Surrogate-model predictions

Compound, Symmetry, System, Theory, Remark, Result
monoclinic HfO2, -, 1NN complex of substitutional In on the Hf site with the La-on-Hf substitution, ML-HSE06, -, binding energy of the complex formed via In_Hf(+1) + La_Hf(0) → In_Hf–La_Hf(+1) 1.25 eV
"hafnon, HfSiO4", -, "Ti interstitial, q = +1", ML-estimated r2SCAN, -, long-range migration barrier 0.7 eV
rock-salt MgO, -, 1NN complex of substitutional Te on the O site with Lu on the Mg sublattice, ML-HSE06, -, complex binding energy for total charge +3 -0.66 eV
bulk 2H-WSe2, -, La_W-Ti_W complex, estimated HSE06, -, binding energy (positive if they attract) (between neutral defects) 0.88 eV
wurtzite AlN, P63mc, substitutional B on the Al sublattice next to Sn in place of one Al atom, ML-predicted HSE06, -, binding energy (positive if they attract) (B_Al(0) + Sn_Al(+1) → B_Al–Sn_Al(+1)) 0.21 eV
wurtzite BeO, -, B on Be's site next to B on Be's site, ML-estimated HSE06, shallow levels aren't counted, transition level above valence band (-3/-4) 8.9 eV
orthorhombic Si2N2O, -, interstitial Ru in the 0 charge state, estimated HSE06, -, hopping barrier for long-range diffusion 0.69 eV
zinc-blende SiGe, F-43m, "N on Ge's site next to Sn on Ge's site, an ordered alloy", ML-estimated HSE06, shallow levels aren't counted, 0/-1 thermodynamic level (from VBM) 0.73 eV